{"formula": "Al2W3O12", "sg": "Pbcn", "xc": "ML-r2SCAN shifted to the HSE06 gap", "birefringence at 589 nm": 0.0098}
{"formula": "Mg₂OTe", "sg": "Cmcm", "xc": "ML-r2SCAN+rVV10 shifted to the HSE06 gap", "birefringence at 589 nm": 0.224}
{"formula": "BiSr₂RbO₅", "sg": "P2₁/c", "xc": "ML-r2SCAN+rVV10 shifted to the HSE06 gap", "birefringence at 589 nm": 0.058}
{"formula": "K3YSc2Br7Cl5", "sg": "P-1", "xc": "ML-r2SCAN+rVV10 shifted to the HSE06 gap", "birefringence at 589 nm": 0.039}
{"formula": "Ga₈Al₄S₉N₆", "sg": "P2₁/m", "xc": "ML-r2SCAN shifted to the HSE06 gap", "birefringence at 589 nm": 0.062}
{"formula": "BiNO3", "sg": "R-3m", "xc": "ML-r2SCAN+rVV10 shifted to the HSE06 gap", "birefringence at 589 nm": 0.190}
{"formula": "PaAgLi₂S₄", "sg": "P2/m", "xc": "ML-r2SCAN shifted to the HSE06 gap", "birefringence at 589 nm": 0.76}
{"formula": "C11H12Cl4AgN2", "sg": "C2/c", "xc": "ML-r2SCAN+rVV10 shifted to the HSE06 gap", "birefringence at 589 nm": 0.74}
{"formula": "ZnZrF₆", "sg": "P6₃/m", "xc": "ML-r2SCAN+U shifted to the HSE06 gap", "birefringence at 589 nm": 0.0121}
{"formula": "HgInLiCs₂Fr₂Cl₁₀", "sg": "P1̄", "xc": "ML-r2SCAN+rVV10 shifted to the HSE06 gap", "birefringence at 589 nm": 0.027}
{"formula": "MnBiTeBr", "sg": "P3m1", "xc": "ML-r2SCAN+rVV10 shifted to the HSE06 gap", "birefringence at 589 nm": 0.62}
{"formula": "PdCa₄O₆", "sg": "R3̄c", "xc": "ML-r2SCAN shifted to the HSE06 gap", "birefringence at 589 nm": 0.043}
{"formula": "Li2SrZrF8", "sg": "Pm", "xc": "ML-r2SCAN shifted to the HSE06 gap", "birefringence at 589 nm": 0.0208}
{"formula": "P24H22Mn3N28", "sg": "C2", "xc": "ML-r2SCAN+rVV10 shifted to the HSE06 gap", "birefringence at 589 nm": 0.058}
{"formula": "CuO₂C₂N₂", "sg": "P1̄", "xc": "ML-r2SCAN+rVV10 shifted to the HSE06 gap", "birefringence at 589 nm": 0.74}
{"formula": "benjaminite (Bi₇Ag₃S₁₂)", "xc": "ML-r2SCAN shifted to the HSE06 gap + spin-orbit coupling", "birefringence at 589 nm": 0.50}
{"formula": "Na₂CrO₄·4H₂O", "sg": "P2₁/c", "xc": "ML-r2SCAN shifted to the HSE06 gap + spin-orbit coupling", "birefringence at 589 nm": 0.031}
{"formula": "Al4Cd4SbAs3Se4", "sg": "C2/c", "xc": "ML-r2SCAN shifted to the HSE06 gap", "birefringence at 589 nm": 0.116}
{"formula": "Bi₂SmNdO₈", "sg": "P6₃", "xc": "ML-r2SCAN shifted to the HSE06 gap", "birefringence at 589 nm": 0.079}
{"formula": "Ga₆MgO₁₆Se₂", "sg": "C2", "xc": "ML-r2SCAN shifted to the HSE06 gap", "birefringence at 589 nm": 0.029}
{"formula": "CaDyIO6", "sg": "P212121", "xc": "ML-r2SCAN shifted to the HSE06 gap", "birefringence at 589 nm": 0.027}
{"formula": "V₂ZnNaO₇", "sg": "C2", "xc": "ML-r2SCAN+U shifted to the HSE06 gap", "birefringence at 589 nm": 0.74}
{"formula": "RhPdMn₂F₈", "sg": "Cmmm", "xc": "ML-r2SCAN shifted to the HSE06 gap", "birefringence at 589 nm": 0.39}
{"formula": "AlAu₃S₃", "sg": "R3c", "xc": "ML-r2SCAN shifted to the HSE06 gap", "birefringence at 589 nm": 0.159}